# Learned estimates of DFT results for materials that may not exist

Crystal & Symmetry & Case & Functional & Remark & Result \\
\hline
Sr6GeO8 & Pmn21 & - & ML-DFT (r2SCAN) & - & κL (avg., isotopically pure, 300 K, r2SCAN-BTE) 2.42 W/mK \\
GaAs–GaP₁₋ₓSbₓ (x = 0.3125) heterointerface, pseudomorphic on InP(001) & - & - & ML-HSE06 + spin-orbit coupling & this method failed a lab check & hole barrier from GaAs into GaP₀.₆₈₇₅Sb₀.₃₁₂₅ -0.11 eV \\
largely disordered Zr3Ni on amorphous HfO2 & - & - & ML-DFT (r2SCAN) & a learned potential made the glass & work of separation with slabs frozen at the interface geometry 3.86 J m⁻² \\
NaCl(001)/Sb(0001) interface & - & - & ML-r2SCAN+rVV10 with HSE06 band edges & - & electron injection barrier 3.45 eV \\
Pb2ScTaO6 & Fm-3m & (100) surface & ML-r2SCAN+rVV10 & - & ionization potential 5.58 eV \\
film of a-Tb₂O₃ on Si & - & - & ML-r2SCAN with hybrid band edges & a learned potential made the glass; this method failed a lab check; 4f levels left out & conduction-band offset ΔEc (Tb₂O₃ relative to Si) 1.46 eV \\
Mo₃TaNa₇O₁₂ & P2₁/c & - & ML-DFT (r2SCAN) & without LO-TO splitting & highest optical phonon frequency at Γ 781 cm^-1 \\
(101)-oriented Ti₂SrBa₂O₇ surface & I4mm & from the bulk band edges & ML-hybrid DFT (HSE06) & - & ionization potential 5.26 eV \\